Machine-learning estimates (not simulated directly)

When In0.375Ga0.625As/InAs, pseudomorphic on In0.375Al0.625As(001) is calculated with ML-HSE06 with spin–orbit coupling (remark: this method failed a lab check), the valence band offset of In0.375Ga0.625As with respect to InAs is -0.18 eV. When Hg0.25Mg0.75S/GaAs on GaAs(110) is calculated with ML-HSE06 with spin–orbit coupling (remark: this method failed a lab check), the valence band offset of Hg0.25Mg0.75S with respect to GaAs is -1.80 eV. We ran ML-HSE06 with spin–orbit coupling on In0.1875Ga0.8125As0.25Sb0.75/In0.4375Al0.5625As on InP(001) (remark: this method failed a lab check) and found that its valence band offset of In0.1875Ga0.8125As0.25Sb0.75 with respect to In0.4375Al0.5625As is 1.03 eV. We ran ML-HSE06 with spin–orbit coupling on CdTe/Hg0.375Mg0.625S0.0625Te0.9375, pseudomorphic on Hg0.25Zn0.75Te(001) (remark: this method failed a lab check) and found that its valence band offset of CdTe with respect to Hg0.375Mg0.625S0.0625Te0.9375 is 0.27 eV. We ran ML-HSE06 with spin–orbit coupling on Si0.03125Ge0.96875/Si0.3125Ge0.6875, pseudomorphic on Si0.75Ge0.25(001) (remark: this method failed a lab check) and found that its valence band offset of Si0.03125Ge0.96875 with respect to Si0.3125Ge0.6875 is 0.30 eV. When Zn0.3125Cd0.6875Te/Hg0.25Cd0.75Te, pseudomorphic on CdTe(001) is calculated with ML-HSE06 with spin–orbit coupling (remark: this method failed a lab check), the valence band offset of Zn0.3125Cd0.6875Te with respect to Hg0.25Cd0.75Te is -0.08 eV. We ran ML-HSE06 with spin–orbit coupling on Si0.46875Ge0.53125/Si0.75Ge0.25, pseudomorphic on GaAs(001) (remark: this method failed a lab check) and found that its valence band offset of Si0.46875Ge0.53125 with respect to Si0.75Ge0.25 is 0.16 eV. When GaAs0.1875Sb0.8125/In0.8125Al0.1875As on InP(001) is calculated with ML-HSE06 with spin–orbit coupling (remark: this method failed a lab check), the valence band offset of GaAs0.1875Sb0.8125 with respect to In0.8125Al0.1875As is 0.71 eV. We ran ML-HSE06 with spin–orbit coupling on In0.5Al0.5P/GaAs0.0625Sb0.9375, pseudomorphic on In0.4375Ga0.5625As(001) (remark: this method failed a lab check) and found that its valence band offset of In0.5Al0.5P with respect to GaAs0.0625Sb0.9375 is -1.44 eV. When In0.25Al0.125Ga0.625As/In0.5Ga0.5P, pseudomorphic on InP(001) is calculated with ML-HSE06 with spin–orbit coupling (remark: this method failed a lab check), the valence band offset of In0.25Al0.125Ga0.625As with respect to In0.5Ga0.5P is 0.27 eV. When In0.25Ga0.75Sb/InAs0.375P0.625, pseudomorphic on InP(001) is calculated with ML-HSE06 with spin–orbit coupling (remark: this method failed a lab check), the valence band offset of In0.25Ga0.75Sb with respect to InAs0.375P0.625 is 1.14 eV. We ran ML-HSE06 with spin–orbit coupling on Al0.1875Ga0.8125N/In0.125Al0.625Ga0.25N, pseudomorphic on GaN(10−10) (remark: this method failed a lab check) and found that its valence band offset of Al0.1875Ga0.8125N with respect to In0.125Al0.625Ga0.25N is 0.15 eV. We ran ML-HSE06 with spin–orbit coupling on In0.5Ga0.5As0.4375Sb0.5625/AlAs0.75P0.25 on GaAs(001) (remark: this method failed a lab check) and found that its valence band offset of In0.5Ga0.5As0.4375Sb0.5625 with respect to AlAs0.75P0.25 is 1.58 eV. We ran ML-HSE06 with spin–orbit coupling on GaAs0.25P0.75/Al0.3125Ga0.6875P, pseudomorphic on GaAs0.5Sb0.5(001) (remark: this method failed a lab check) and found that its valence band offset of GaAs0.25P0.75 with respect to Al0.3125Ga0.6875P is 0.24 eV. When InAs/CdSe, pseudomorphic on InAs(001) is calculated with ML-HSE06 with spin–orbit coupling (remark: this method failed a lab check), the valence band offset of InAs with respect to CdSe is 0.76 eV. We ran ML-HSE06 with spin–orbit coupling on In0.25Ga0.75As/GaAs0.5625P0.4375, pseudomorphic on InP(001) (remark: this method failed a lab check) and found that its valence band offset of In0.25Ga0.75As with respect to GaAs0.5625P0.4375 is 0.00 eV. We ran ML-HSE06 with spin–orbit coupling on In0.5Ga0.5As/In0.4375Al0.5625As on GaAs0.375P0.625(001) (remark: this method failed a lab check) and found that its valence band offset of In0.5Ga0.5As with respect to In0.4375Al0.5625As is 0.34 eV. We ran ML-HSE06 with spin–orbit coupling on Ge0.9375Sn0.0625/Si0.4375Ge0.5625, pseudomorphic on Ge0.9Sn0.1(001) (remark: this method failed a lab check) and found that its valence band offset of Ge0.9375Sn0.0625 with respect to Si0.4375Ge0.5625 is 0.23 eV. We ran ML-HSE06 with spin–orbit coupling on In0.5Al0.5P/ZnSe0.9375Te0.0625, pseudomorphic on Ge(110) (remark: this method failed a lab check) and found that its valence band offset of In0.5Al0.5P with respect to ZnSe0.9375Te0.0625 is 0.10 eV. When In0.9375Al0.0625As/In0.0625Al0.9375P0.0625Sb0.9375, pseudomorphic on GaSb(001) is calculated with ML-HSE06 with spin–orbit coupling (remark: this method failed a lab check), the valence band offset of In0.9375Al0.0625As with respect to In0.0625Al0.9375P0.0625Sb0.9375 is -0.22 eV. We ran ML-HSE06 with spin–orbit coupling on InAs0.4375P0.5625/GaAs0.875P0.125, pseudomorphic on ZnS0.4375Te0.5625(001) (remark: this method failed a lab check) and found that its valence band offset of InAs0.4375P0.5625 with respect to GaAs0.875P0.125 is -0.12 eV. When In0.1875Ga0.8125As0.6875Sb0.3125/MgSe, pseudomorphic on InP(110) is calculated with ML-HSE06 with spin–orbit coupling (remark: this method failed a lab check), the valence band offset of In0.1875Ga0.8125As0.6875Sb0.3125 with respect to MgSe is 2.23 eV. When Al0.375Ga0.625As0.875P0.125/In0.125Al0.6875Ga0.1875As0.125P0.875 on AlAs(001) is calculated with ML-HSE06 with spin–orbit coupling (remark: this method failed a lab check), the valence band offset of Al0.375Ga0.625As0.875P0.125 with respect to In0.125Al0.6875Ga0.1875As0.125P0.875 is 0.44 eV. We ran ML-HSE06 with spin–orbit coupling on AlAs0.1875P0.8125/GaAs0.625P0.375 on Al0.125Ga0.875P(110) (remark: this method failed a lab check) and found that its valence band offset of AlAs0.1875P0.8125 with respect to GaAs0.625P0.375 is -0.94 eV. We ran ML-HSE06 with spin–orbit coupling on Zn0.5Cd0.5Se0.9375Te0.0625/GaSb, pseudomorphic on InP(001) (remark: this method failed a lab check) and found that its valence band offset of Zn0.5Cd0.5Se0.9375Te0.0625 with respect to GaSb is -1.57 eV. When GaAs/Al0.25Ga0.75As0.375P0.625, pseudomorphic on GaAs(001) is calculated with ML-HSE06 with spin–orbit coupling (remark: this method failed a lab check), the valence band offset of GaAs with respect to Al0.25Ga0.75As0.375P0.625 is 0.32 eV. When ZnS0.625Se0.375/Zn0.5625Mg0.4375S0.625Se0.375 on Zn0.9375Cd0.0625S(110) is calculated with ML-HSE06 with spin–orbit coupling (remark: this method failed a lab check), the valence band offset of ZnS0.625Se0.375 with respect to Zn0.5625Mg0.4375S0.625Se0.375 is 0.28 eV. We ran ML-HSE06 with spin–orbit coupling on CdSe/GaAs, pseudomorphic on GaAs(001) (remark: this method failed a lab check) and found that its valence band offset of CdSe with respect to GaAs is -0.58 eV. When In0.25Ga0.75As0.625P0.375/Ge, pseudomorphic on GaAs(001) is calculated with ML-HSE06 with spin–orbit coupling (remark: this method failed a lab check), the valence band offset of In0.25Ga0.75As0.625P0.375 with respect to Ge is -0.66 eV. When Al0.5Ga0.5As/In0.5Al0.5As0.0625P0.9375, pseudomorphic on In0.25Ga0.75As(001) is calculated with ML-HSE06 with spin–orbit coupling (remark: this method failed a lab check), the valence band offset of Al0.5Ga0.5As with respect to In0.5Al0.5As0.0625P0.9375 is 0.44 eV. When Zn0.8125Cd0.1875S0.75Se0.25/GaAs0.875Sb0.125, pseudomorphic on InAs0.3125P0.6875(001) is calculated with ML-HSE06 with spin–orbit coupling (remark: this method failed a lab check), the valence band offset of Zn0.8125Cd0.1875S0.75Se0.25 with respect to GaAs0.875Sb0.125 is -1.23 eV. When In0.1875Ga0.8125As0.375Sb0.625/In0.4375Al0.5625As0.5625Sb0.4375 on GaSb(001) is calculated with ML-HSE06 with spin–orbit coupling (remark: this method failed a lab check), the valence band offset of In0.1875Ga0.8125As0.375Sb0.625 with respect to In0.4375Al0.5625As0.5625Sb0.4375 is 0.41 eV.